ML-r2SCAN gives PdSn7W8O32 (space group C2) a dimensionless Fröhlich coupling strength for electrons of 5. ML-r2SCAN predicts that RbKTiO3 (space group C2/c) has a dimensionless Fröhlich coupling strength for electrons of 6. ML-r2SCAN predicts that AgAlO2 (space group R-3m) has a dimensionless Fröhlich coupling strength for electrons of 0.9. ML-r2SCAN gives MgBeC (space group P6$_{3}$/mmc) a dimensionless Fröhlich coupling strength for electrons of 0.6.